# Machine-learning estimates for real and hypothetical materials (not simulated directly)

formula & space group & system & functional & ΔEf [eV] \\
\hline
LaHf₂Mn₅SiGe₂ & I4/mmm & neutral germanium monovacancy (V_Ge), Ge-rich & ML-r²SCAN & 3.15 \\